Surrogate-model predictions

formula, functional, remark, result
α-MoGe2(101) grown on hexagonal ZrB2(11-20), estimated r²SCAN+rVV10, -, work of interfacial separation 3.8 J m⁻²
cubic YH2(111) grown on fcc Pd(111), estimated r²SCAN+rVV10, -, work of interfacial separation 3.4 J m⁻²
tetragonal AlInP2(001) [zincblende (100)] grown on orthorhombic PdP2O6(010), estimated r²SCAN+rVV10, -, work of interfacial separation 0.7 J m⁻²
monoclinic NbSb2(10-1) grown on hexagonal WN(10-10), estimated r²SCAN+rVV10, -, work of interfacial separation 0.6 J m⁻²
hexagonal VB2(10-11) grown on spinel Co3O4(110), estimated r²SCAN+rVV10, this method failed a lab check: work of separation, work of interfacial separation 2.6 J m⁻²
cubic SnTe(100) grown on SiO2(001) (P41212), estimated r²SCAN+rVV10, -, work of interfacial separation 1 J m⁻²
bcc W(110) grown on rhombohedral B6As(10-11), estimated r²SCAN+rVV10, this method failed a lab check: work of separation, work of interfacial separation 4.2 J m⁻²
Mg-terminated MgB2(0001)–V(110) interface, estimated r²SCAN+rVV10, "this method has passed no lab check, and failed one on pairs that react", work of separation (WoS) 2.9 J m⁻²
hexagonal NbN(10-10) grown on orthorhombic W2C(101), estimated r²SCAN+rVV10, -, work of interfacial separation 3.6 J m⁻²
BaO(001)–Ga(010) interface, estimated r²SCAN+rVV10, this method failed a lab check: a work of adhesion's change between two substrates, work of separation (WoS) 1 J m⁻²
cubic Nb3Sn(100) grown on fcc Al(100), estimated r²SCAN+rVV10, -, work of interfacial separation 3.4 J m⁻²
Fd-3m YNi2(100) on Fm-3m Ar(100), estimated r²SCAN+rVV10, this method failed a lab check: work of separation, work of interfacial separation 0.2 J m⁻²
cubic MgAg(110) grown on fcc Pt(110), estimated r²SCAN+rVV10, -, work of interfacial separation 3.7 J m⁻²
rock-salt HoS(100) grown on hexagonal Ti2AlC(0001), estimated r²SCAN+rVV10, -, work of interfacial separation 2.3 J m⁻²
orthorhombic Ru2Si(010) grown on cubic KBr(110), estimated r²SCAN+rVV10, this method failed a lab check: work of separation, work of interfacial separation 0.6 J m⁻²
half-Heusler YPtSb(110) grown on orthorhombic Ca3SiO(001), estimated r²SCAN+rVV10, -, work of interfacial separation 1.5 J m⁻²